Properties predicted by machine learning for materials that may not exist

[ML-r2SCAN] Ca4MgNi4Zn (010) (Immm): surface energy = 0.8 J/m²
[ML-r²SCAN+rVV10] a-Ge5S75Se20 (remark: a learned potential made the glass): formation energy = 0.0 eV/atom
[ML-r2SCAN] BaO3Si (P-1), neutral point defect V_O, O-rich: defect formation energy = 5.8 eV
[ML-r2SCAN] Ca2Sn3Zn (0001) (R-3m): work function = 3.0 eV
[ML-r2SCAN] Sr4As3PPd4 (Amm2): shear modulus = 33 GPa
[ML-r2SCAN] a-O78Al22 (remark: a learned potential made the glass; the modulus is about 15% above a fully relaxed glass's): Young's modulus = 91 GPa
[ML-r²SCAN with HSE06 band edges] F-terminated diamond(100) covered by LaPt5 (remark: this method failed a lab check): electron barrier = 0.8 eV
[ML-r²SCAN+rVV10] NaS2Sc (I-42d) (remark: without LO-TO splitting): top optical phonon = 366 cm⁻¹
[ML-HSE06] BeF2 (Pbca): predicted band gap = 10.4 eV
[ML-r2SCAN] amorphous SiO2/HfO2 interface modified by an oxide layer of 50 at.% Be and 50 at.% W on a cation basis (remark: a learned potential made the glass; this method failed a lab check; the HfO2 is largely crystalline): threshold shift = 0.01 V
[ML-r²SCAN with HSE06 band edges] palmierite-type O8Sr3V2, point defect Co_V (remark: further charges may be stable): transition level above valence band (0/-1) = 2.5 eV
[ML-r2SCAN] Rb2AlPo2H (I-4m2), (112) surface: ionization potential = 4.1 eV